Machine-learning estimates, not calculations

P-6m2 NbN(10-10) on Cmcm YGe3(010) was studied in ML-estimated r2SCAN+rVV10, where its separation work equals 2.67 J/m².
Within ML-estimated r2SCAN+rVV10, the orthorhombic RuP2(010)/trigonal Sm2O2S(01-11) interface is found to have a separation work of 0.83 J/m².
Within ML-estimated r2SCAN+rVV10, Cmc21 Bi2GeO5(110) on I4/mcm TlInSe2(110) is found to have a separation work of 0.72 J/m².
Within ML-estimated r2SCAN+rVV10, the cubic Fe4N(111)/orthorhombic BaCO3(001) interface (remark: this method failed a lab check: work of separation) is found to have a separation work of 0.52 J/m².